Surrogate-model predictions

## alpha-quartz SiO2, single K interstitial as a nearest neighbour of Te occupying one O site
surrogate HSE06 results
defect-pair binding energy for Te_O(0) + K_i(-1) → Te_O–K_i(-1): 1.39 eV

## monoclinic HfO2 (P21/c), substitutional Nb on the Hf sublattice beside Br on the O site
ML-estimated HSE06 results
remark: shallow levels aren't counted
transition level below conduction band (+4/+2): 5.13 eV

## 4H-SiC (P63mc), Ga_C-Mg_Si complex
surrogate HSE06 results
remark: shallow levels aren't counted
location of ε(-2/-3) above the valence band edge: 3.02 eV

## c-Si, Al on the Si site next to Mn replacing a Si atom
ML-predicted HSE06 results
binding energy (positive if they attract) (Al_Si(-1) + Mn_Si(0) → Al_Si–Mn_Si(-1)): 0.23 eV

## wurtzite AlN (P63mc), Sr_Al substitutional defect and an empty Al lattice site on neighbouring sites
ML-HSE06 results
binding energy (positive if they attract) (Sr_Al(+1) + v_Al(+1) → Sr_Al–v_Al(+2)): 2.24 eV

## Al2O3, C in interstitial configuration in charge state +2, corundum
estimated r2SCAN results
hopping barrier for long-range diffusion: 3.08 eV

## monoclinic ZrO2, Sb occupying one Zr site with Sr occupying one Zr site as its nearest neighbour
ML-estimated HSE06 results
remark: shallow levels aren't counted
ε(+2/+1) referenced to the valence band edge: 0.4 eV

## HfZrO4 (Pc), nearest-neighbor pair of a C_Hf substitution and As replacing a Zr atom, an ordered alloy
ML-HSE06 results
remark: shallow levels aren't counted
CBM-referenced depth of ε(+1/-1): 2.22 eV

## wurtzite GaN (P63mc), extra, interstitial Cu atom beside substitutional Zr on the Ga sublattice
ML-estimated HSE06 results
remark: shallow levels aren't counted
(+3/+2) level measured from the valence band maximum: 0.03 eV

## alpha-quartz GeO2 (P3121), iodine at an oxygen site paired with an O_Ge substitution
ML-HSE06 results
reaction energy gain for I_O(+1) + O_Ge(-2) → I_O–O_Ge(-1): 4.48 eV

## β-Ga2O3, Hf on Ga's site next to interstitial Cu
estimated HSE06 results
remark: shallow levels aren't counted
ε(+2/0) referenced to the valence band edge: 3.59 eV

## zinc-blende GaAs, N_As substitutional defect with P at a site normally held by As as its nearest neighbour
ML-estimated HSE06 results
pair binding energy (N_As(0) + P_As(0) → N_As–P_As(0)): -0.02 eV

## 2H-WS2, Sc_W substitution paired with Si substituting for W
ML-predicted HSE06 results
remark: shallow levels aren't counted
-1/-2 thermodynamic level (from VBM): 0.62 eV

## beta-Si3N4 (P63/m), single O interstitial and Sr substituting for Si on neighbouring sites
estimated HSE06 results
binding energy of the pair in charge state 0: 1.76 eV

## BN (F-43m), interstitial K next to interstitial Na
ML-predicted HSE06 results
remark: shallow levels aren't counted
ε(+1/0) measured down from the conduction band edge: 0.37 eV